SbTeSe glass (atomic ratio Sb:Te:Se = 32:29:39) by an ML model of a learned potential -> density 5.52 g/cm³
Al2Ba3N4 (C2/c) by ML-r²SCAN -> formation energy -1.06 eV/atom
SrCdO4 (Pnma) by ML-r²SCAN+rVV10 -> estimated band gap 2.10 eV
Pnma GdScO3(001) on Cmme Pb2OClF(010) by ML-r²SCAN+rVV10 with HSE06 band edges (remark: 4f levels left out) -> valence offset (film less substrate) -0.23 eV
Ba2TeF2 (P2) by ML-r²SCAN+rVV10 -> hole mass 1.25 m_e
Tc8Sr7O24 (P-4m2) by ML-r²SCAN -> formation energy -2.34 eV/atom
interface of LaScO3 with CaGeO3, coherently strained to (001)-oriented La0.5Y0.5Ga0.25Sc0.75O3 by an ML model of a dielectric-dependent hybrid + SOC (remark: this method failed a lab check) -> hole barrier from the first layer into the second 0.20 eV
interface of β-Al0.25In0.5Ga1.25O3 with β-Ga1.75Al0.25O3, coherently strained to (−201)-oriented β-Ga2O3 by an ML model of a dielectric-dependent hybrid + SOC (remark: this method failed a lab check) -> electron barrier from the first layer into the second 0.22 eV
V12As2PtRh (P4/mmm) by ML-r²SCAN -> shear modulus 98 GPa
amorphous Al50Ta41Si9 oxide by an ML model of a learned potential -> density 4.95 g/cm³
Te28La4.7Si3.2O53.2N10.9 glass by ML-r²SCAN with HSE06's shift (remark: a learned potential made the glass; this method failed a lab check) -> estimated Tauc gap 3.29 eV
Sm2Hf3N6 (P41) by ML-r²SCAN -> hole mass 1.72 m_e
amorphous Ca0.8Si0.2O1.2 on monolayer MoS2 by ML-r²SCAN with hybrid band edges (remark: a learned potential made the glass; this method failed a lab check) -> electron barrier 3.44 eV
Al2Te5 (C2/m), Sb_Te center by ML-HSE (remark: further charges may be stable) -> transition level above valence band (+1/0) 0.60 eV
Sn3Hf2O10 (I4/mcm) by ML-r²SCANh (remark: without LO-TO splitting) -> highest zone-center phonon frequency 819 cm-1
Rb3S2F (P4/mmm) by ML-r²SCAN+rVV10 -> estimated band gap 1.98 eV